Estimated by a model fitted to DFT

wurtzite GaN, interstitial gallium beside a Be_i interstitial; surrogate HSE06; equilibrium binding energy at the conduction band's bottom 0.7 eV
4H-SiC (P63mc), Ti on Si's site next to vanadium (V, which isn't a vacancy) on Si's site; ML-predicted HSE06; pair binding energy (positive if bound) for (Ti_Si–vanadium_Si) (q = -1) from Ti_Si (q = 0) + vanadium_Si (q = -1) 0.19 eV
wurtzite AlN (P63mc), nearest-neighbour configuration of Si substituting for N and the Y-on-Al substitution; surrogate HSE06; complex binding energy with E_F at the valence band's top 1.25 eV
monoclinic HfO2 (P21/c), Nb in place of one Hf atom paired with a Fe_i interstitial; estimated HSE06; neutral complex dissociation energy 0.33 eV
β-Ga2O3, B on Ga's site next to C on O's site; ML-HSE06; binding energy associated with B_Ga(0) + C_O(+2) → B_Ga–C_O(+2) 1.42 eV
monoclinic ZrO2, nearest-neighbour pair of a single F interstitial and one Cr atom in an interstitial position; estimated HSE06; binding energy at E_F = the conduction band's bottom 0.09 eV
2H-MoS2 (P63/mmc), Na-on-Mo substitution in the first coordination shell of a vacancy on the Mo sublattice; ML-predicted HSE06; reaction energy gain for Na_Mo(-1) + v_Mo(0) → Na_Mo–v_Mo(-1) 2.46 eV
rhombohedral LaAlO3, La on Al's site next to Ta on La's site; estimated HSE06; complex binding energy with E_F at the conduction band's bottom 0.79 eV
anatase TiO2, one Mg atom in place of a host Ti atom as a nearest neighbour of P substituting for O; ML-estimated HSE06; binding energy associated with Mg_Ti(-2) + P_O(+5) → Mg_Ti–P_O(+3) 1.71 eV
α-quartz SiO2, interstitial Na beside a Li interstitial; estimated HSE06; binding energy with the Fermi level at the conduction band's bottom 0.17 eV
rutile SnO2, B_Sn-Ba_Sn complex; ML-predicted HSE06; binding energy of the -1 complex 1.79 eV
zinc-blende BAs, Mg on B's site next to a vacancy of As; ML-predicted HSE06; neutral binding energy 3.13 eV
hexagonal La2O3, nearest-neighbour pair of substitutional Cd on the La site and Ta at a site normally held by La; ML-HSE06; binding energy in the neutral charge state 4.09 eV
sapphire (Al2O3), complex of K substituting for Al and Si in place of one Al atom; estimated HSE06; fixed-charge binding energy (q = +2) 0.34 eV
zircon, ZrSiO4, C on the O sublattice in the first coordination shell of interstitial H; ML-HSE06; pair binding energy at total charge +7 -1.55 eV
β-Si3N4, La_Si-V_Si pair; estimated HSE06; fixed-charge binding energy (q = 0) 3.19 eV